Estimates, from a fitted model

ML-estimated band gap [eV]
TlIn2CuTe4: 0.76
Ba3Hf2O7: 4.91
La1.2Bi0.8S3: 1.22
Te3PRu (C2/m): 0.53
MgZnGe2As4: 1.29
PrBO3 (praseodymium borate): 5.76
K2Ta15N32: 1.68
RbEr2Ag3S5: 2.38
SrCeAgSe3: 1.88
MgHf(TmO3)2: 6.04
Ga1.3Sb0.7Se0.3: 0.73
Sn0.99Cr0.01F4 (I4/mmm): 5.39
Ba2BeSnS5: 2.72
BaSmBiCuO5: 1.68
S0.05Sb2Se2.95: 1.15
Al0.45Ga0.55N: 4.42